Task: estimate the ML-r2SCAN+rVV10 result for the Ga(010)/YOF(0001) interface (remark: this method failed a lab check).
Answer: work of adhesion (at most twice the metal's surface energy) 0.330 J/m²